Estimated by a model fitted to DFT

surrogate HSE06 predicts that Ag on C's site next to interstitial Be in diamond (remark: shallow levels aren't counted) has a transition level below conduction band (-1/-2) of 1.19 eV. ML-predicted HSE06 gives the Fe_Ga-Cu_i pair in wurtzite GaN a pair binding energy (Fe_Ga(0) + Cu_i(+2) → Fe_Ga–Cu_i(+2)) of 0.41 eV. ML-estimated HSE06 gives the B_Mo-N_S complex in 2H-MoS2 (P63/mmc) (remark: shallow levels aren't counted) a ε(-2/-3) above the valence band maximum of 1.2 eV. ML-predicted HSE06 gives the W_Cd substitutional defect paired with Ca at a site normally held by Cd at nearest-neighbour distance in zinc-blende CdTe (remark: shallow levels aren't counted) an energy of the +1/0 transition above the valence band top of 1.01 eV. ML-HSE06 gives N at an interstitial site immediately neighbouring the Si-on-Al substitution in α-Al2O3 a binding energy (positive if they attract) (Si_Al(+1) + N_i(+1) → Si_Al–N_i(+2)) of -0.13 eV. surrogate HSE06 predicts that Ga on Si's site next to Na on Si's site in HfSiO4 (I41/amd) (remark: shallow levels aren't counted) has a depth of the -2/-3 level below the CBM of 4.35 eV. estimated HSE06 gives a complex of a single Li interstitial and a single N atom replacing O at nearest-neighbour separation in ceria (CeO2) (Fm-3m) a binding energy of the neutral pair of 2.22 eV. ML-estimated HSE06 gives the nearest-neighbour configuration of P on the Ga sublattice and a single Hf atom replacing Ga in zinc-blende GaAs (F-43m) (remark: shallow levels aren't counted) a +3/+1 charge-state transition energy above the VBM of 0.45 eV.